Surrogate-model predictions

estimated HSE06 gives the Be_Zr-Li_i complex in Hf0.5Zr0.5O2 in hafnia's polar orthorhombic form, with Hf and Zr in alternate (001) planes an association energy for Be_Zr(+1) + Li_i(+1) → Be_Zr–Li_i(+2) of 0.97 eV.